rhombohedral Sb2Te2Se (0001) contacted by cubic ZrRu (110) by ML-r²SCAN+rVV10 with HSE06 band edges (remark: this method failed a lab check) => electron barrier -0.27 eV
α-B6O (0001) contacted by hexagonal YGa2 (0001), fit 3 by ML-r²SCAN+rVV10 with HSE06 band edges (remark: this method failed a lab check) => electron barrier 0.06 eV
TiO2 (110) (P4_2/mnm) contacted by orthorhombic Nb3B4 (001) by ML-r²SCAN+rVV10 with HSE06 band edges (remark: this method failed a lab check) => electron barrier 0.40 eV
cubic PbTe (100) contacted by hexagonal WC (10-10) by ML-r²SCAN+rVV10 with HSE06 band edges (remark: this method failed a lab check) => electron barrier -0.01 eV
orthorhombic CaH2 (100) contacted by fcc Au (111) by ML-r²SCAN+rVV10 with HSE06 band edges (remark: this method failed a lab check) => electron barrier 1.84 eV
P-3m1 Ta2C(01-11) on P42/mnm SnO2(100) by ML-r²SCAN+rVV10 with HSE06 band edges (remark: this method failed a lab check) => electron barrier -0.45 eV
Pnma Cr3C2(001) on Pnma SrSnO3(001), fit 2 by ML-r²SCAN+rVV10 with HSE06 band edges (remark: this method failed a lab check) => electron barrier -0.13 eV
R-3m Ti8C5(0001) on R3m BaTiO3(11-20) by ML-r²SCAN+rVV10 with HSE06 band edges (remark: this method failed a lab check) => electron barrier 0.21 eV